Surrogate-model predictions

Y3PtMg3 (P2) / ML-DFT (r2SCAN) / bulk modulus B 51 GPa
K3V2O6 (I4/mmm) / ML-r2SCAN+U / bulk modulus B 65 GPa
Mo3 Ru4 Zr1 (Pmmm, no. 47) / ML-DFT (r2SCAN) / bulk modulus B 258 GPa
Al2 B1 In1 Mg5 Ru1 (P4/nmm, no. 129) / ML-DFT (r2SCAN) / bulk modulus B 67 GPa